Estimated by a model fitted to DFT

ML-predicted r2SCAN+rVV10 run on ScGe2(010)/YRh2(100) finished: separation work = 3.71 J/m^2
ML-predicted r2SCAN+rVV10 run on HfN(100)/Ta2C(0001) finished: separation work = 2.96 J/m^2
ML-predicted r2SCAN+rVV10 run on Co(0001)/ScB2(10−11) interface (remark: this method has passed no lab check, and failed one on pairs that react) finished: ideal work of separation (W_sep) = 3.95 J/m^2
ML-predicted r2SCAN+rVV10 run on cubic SrZrO3(110)/AgGaSe2(101) finished: separation work = 0.88 J/m^2
ML-predicted r2SCAN+rVV10 run on YB2(11-20)/LaMg(100) finished: separation work = 2.29 J/m^2
ML-predicted r2SCAN+rVV10 run on MnF2(101)/LaBO3(011) finished: separation work = 0.83 J/m^2
ML-predicted r2SCAN+rVV10 run on P63/m Nb3Te4(10-10) on P63/mmc Os(0001) finished: separation work = 2.25 J/m^2
ML-predicted r2SCAN+rVV10 run on AuSn(0001)/NbRh3(100) finished: separation work = 3.43 J/m^2